## GaO2Tl in P-1
ML-DFT-r2SCAN results
estimated energy gap: 1.75 eV

## C12H8O2 in P21/c
ML-DFT-HSE06 results
ΔE_f: -0.09 eV per atom